Surrogate-model predictions

compound, symmetry, case, theory, remark, result
hexagonal La2O3, P-3m1, In on La's site next to interstitial Ni, ML-predicted HSE06, -, "complex binding energy (neutral pair from neutral constituents, isolated defects minus complex) 0.59 eV"
monoclinic HfO2, -, Li_Hf-Lu_Hf, ML-estimated HSE06, shallow levels aren't counted, transition level ε(0/1+) measured from the VBM 0.51 eV
diamond-cubic Ge, -, Au_Ge-Sn_Ge, estimated HSE06, shallow levels aren't counted, acceptor ionization energy (1-/0) 0.21 eV
ordered Hf0.5Zr0.5O2, "Pc, #7", "Mg_Hf-P_Hf, ordered alloy", surrogate HSE06, -, "complex binding energy (neutral pair from neutral constituents, isolated defects minus complex) 4.16 eV"
InGaZnO4, "P2/m, #10", "Ba_Zn-N_i, ordered alloy", estimated HSE06, -, "complex binding energy ((Ba_Zn-N_i)[1-] from Ba_Zn[0] + N_i[1-], isolated defects minus complex) 0.25 eV"
β-Ga2O3, C2/m, B on Ga's site next to interstitial Be, estimated HSE06, shallow levels aren't counted, transition level ε(0/2+) measured from the VBM 3.98 eV
periclase (MgO), -, Be_Mg-V_O, ML-predicted HSE06, shallow levels aren't counted, acceptor ionization energy (1-/0) 6.17 eV
zinc-blende GaP, -, Ag_Ga-H_i, ML-estimated HSE06, -, "complex binding energy ((Ag_Ga-H_i)[1-] from Ag_Ga[2-] + H_i[1+], isolated defects minus complex) 1.56 eV"
4H-SiC, -, Be_Si-Ca_Si, ML-predicted HSE06, shallow levels aren't counted, transition level ε(4-/3-) measured from the VBM 2.87 eV
ordered zinc-blende Si0.5Ge0.5, -, "Ru_i migration, charge state +1", estimated r²SCAN, -, migration barrier 0.9 eV
alpha-quartz SiO2, -, Nb_Si-P_Si, estimated HSE06, -, "complex binding energy ((Nb_Si-P_Si)[2+] from Nb_Si[1+] + P_Si[1+], isolated defects minus complex) -0.69 eV"
tetragonal ZrO2, -, "Ge_i migration, charge state +4", surrogate r²SCAN, -, migration barrier 2.44 eV
hexagonal GeO2, -, Ni_Ge-V_O, surrogate HSE06, -, "complex binding energy ((Ni_Ge-V_O)[0] from Ni_Ge[0] + V_O[0], isolated defects minus complex) 3.17 eV"
zircon-type HfSiO4, -, Mo_Hf-Sn_Hf, surrogate HSE06, shallow levels aren't counted, transition level ε(1+/2+) measured from the VBM 2.56 eV
sapphire (Al2O3), -, Hf_Al-Nb_Al, surrogate HSE06, -, "complex binding energy (EF at midgap, isolated defects minus complex) -0.2 eV"
zinc-blende GaAs, F-43m, B on Ga's site next to interstitial F, ML-predicted HSE06, -, "complex binding energy (neutral pair from neutral constituents, isolated defects minus complex) 0.25 eV"